Estimated by a model fitted to DFT

Compound & Space group & Case & Theory & Result \\
\hline
zinc-blende SiGe & - & boron substituting for silicon next to a nickel interstitial, an ordered alloy & ML-predicted HSE06 & binding energy (positive if they attract) (between neutral defects) 0.63 eV \\
Si2N2O & Cmc21 & H interstitial and W on the Si sublattice side by side & estimated HSE06 & binding energy at E_F = mid-gap 1.16 eV \\
monoclinic HfO2 & P21/c & Ba_Hf substitutional defect with the K-on-Hf substitution as its nearest neighbour & ML-predicted HSE06 & reaction energy gain for Ba_Hf(-2) + K_Hf(-1) → Ba_Hf–K_Hf(-3) 1.1 eV \\
InGaZnO4 & P2/m & substitutional K on the Ga site and interstitial H on neighbouring sites, an ordered alloy & ML-estimated HSE06 & binding energy (positive if they attract) (K_Ga(-1) + H_i(+1) → K_Ga–H_i(0)) 1.06 eV \\
4H-SiC & - & Al substituting for C paired with a B_C substitution & ML-HSE06 & binding energy of the -1 complex 0.45 eV \\
α-Al2O3 & - & complex of a copper interstitial and interstitial nitrogen & surrogate HSE06 & binding energy (positive if they attract) (Cu_i(+1) + N_i(0) → Cu_i–N_i(+1)) 1.01 eV \\
ZnTe & F-43m & Se_Te-N_i pair & ML-estimated HSE06 & binding energy (positive if they attract) (between neutral defects) 0.27 eV \\
c-Si & - & Sb-on-Si substitution paired with the Be_i defect at nearest-neighbour distance & estimated HSE06 & pair binding energy for a Fermi level at the conduction band's bottom 0.37 eV \\
zinc-blende GaAs & - & complex of a Zr atom occupying a Ga site and a H interstitial & estimated HSE06 & charge-conserving binding energy for Zr_Ga(+1) + H_i(+1) → Zr_Ga–H_i(+2) -0.18 eV \\
wurtzite AlN & P63mc & Re on Al's site next to a vacancy of Al & ML-predicted HSE06 & charge-conserving binding energy for Re_Al(+2) + v_Al(0) → Re_Al–v_Al(+2) 1.14 eV \\
zinc-blende AlAs & F-43m & Cl_As-P_As pair & surrogate HSE06 & binding energy (positive if they attract) (Cl_As(+2) + P_As(0) → Cl_As–P_As(+2)) 0.06 eV \\
bixbyite Y2O3 & - & Fe at a site normally held by Y and the Li_Y substitutional defect on neighbouring sites & ML-estimated HSE06 & binding energy (positive if they attract) (Fermi level at the conduction band's bottom) -0.62 eV \\